Learned estimates of DFT results for materials that may not exist.

[ML-PBEsol] cubic Al8Ca2Fe14Ga7Zn7 [Pm-3m]: resistivity ρ at 300 K = 72 micro-ohm cm
[ML-r2SCAN] Hf2Ga3 on InGaP2(001): interfacial energy = 0.4 J/m^2
[ML-r2SCAN with HSE06's shift] melt-quenched amorphous Ge22Te21Se50S7 (remark: a learned potential made the glass; this method failed a lab check): estimated optical band gap Eg from the Tauc plot = 1.3 eV
[ML-r2SCAN] monoclinic MoPd7Rh16(010) surface [Cm]: specific surface energy = 2.3 J/m^2
[ML-r2SCAN] Mo [Im-3m], dilute P solute: heat of solution with respect to the pure elemental solute = 0.0 eV
[ML-HSE06] Tb2S3 [Pnma], Fe on Tb's site (remark: further charges may be stable; 4f levels left out): E(+1/0) - E_VBM = 0.0 eV
[ML-r2SCAN+rVV10] orthorhombic CO2Sc3 [Immm]: E_f = -2.6 eV atom⁻¹
[ML-r2SCAN+rVV10 with HSE06 band edges] 1L-PdSe2/Al(111) interface (remark: this method failed a lab check): electron Schottky barrier = 0.9 eV
[ML-r2SCAN] Ba3Fe2Si3Ni6Ir6 [Cmm2], (100) surface: specific surface energy = 1.2 J/m^2
[ML-r2SCAN] W host with Mn solute at T = 800 K: GB segregation free energy = -0.6 eV
[ML-r2SCAN+rVV10] bilayer ZrSnTe (remark: this method failed a lab check): ideal work of separation = 0.46 J/m^2
[ML-r2SCAN+U] K2Hf2NpP6 [C2/m]: E_f = -1.0 eV atom⁻¹